Predictions of a model fitted to DFT for real and hypothetical materials (not calculations).

With ML-DD-RSH-CAM, we obtain for manganese replacing zirconium in Sr2Zr7O16 (space group No. 148) (remark: further charges may be stable) a transition level above valence band (0/-1) of 2.8 eV. With ML-HSE06, we obtain for As on Se's site in Zn2SeS (space group P3m1) (remark: further charges may be stable) a transition level above valence band (0/-1) of 0.7 eV. Calculations on a hydrogen interstitial in potassium hexaiodotellurate (K2TeI6) (space group No. 14) with ML-r2SCAN+rVV10 with HSE06 band edges (remark: further charges may be stable) yield a transition level above valence band (0/-1) of 1.4 eV. With ML-DD-RSH-CAM, we obtain for Sn on S's site in BaSnS3 (space group Pnma) (remark: further charges may be stable) a transition level above valence band (0/-1) of 1.7 eV. Calculations on bismuth replacing oxygen in Y4Sc2O9 (space group No. 198) with ML-HSE06 (remark: further charges may be stable) yield a transition level above valence band (0/-1) of 3.6 eV. Calculations on carbon replacing antimony in gallium antimonide (GaSb) (space group No. 186) with ML-HSE06 (remark: further charges may be stable) yield a transition level above valence band (0/-1) of 0.0 eV. Calculations on nitrogen replacing sulfur in HgCd2Se2S (space group No. 36) with ML-r2SCAN+rVV10 with HSE06 band edges (remark: further charges may be stable) yield a transition level above valence band (0/-1) of 0.2 eV. Calculations on lithium replacing zinc in ZnSiAsP (space group No. 24) with ML-r2SCAN with HSE06 band edges (remark: further charges may be stable) yield a transition level above valence band (0/-1) of 0.0 eV. Calculations on an oxygen monovacancy in magnesium titanate (MgTiO3) (space group No. 148) with ML-DD-RSH-CAM (remark: further charges may be stable) yield a transition level above valence band (0/-1) of 5.7 eV. With ML-r2SCAN with HSE06 band edges, we obtain for Nb on Si's site in Ti2RhIrSi2 (space group Pm) (remark: further charges may be stable) a transition level above valence band (0/-1) of 1.3 eV. Calculations on antimony replacing selenium in ordered ZnSe0.25S0.75 (space group No. 160) with ML-r2SCAN with HSE06 band edges (remark: further charges may be stable) yield a transition level above valence band (0/-1) of 1.1 eV. With ML-HSE06, we obtain for C on P's site in RhP2 (space group P21/c) (remark: further charges may be stable) a transition level above valence band (0/-1) of 0.1 eV.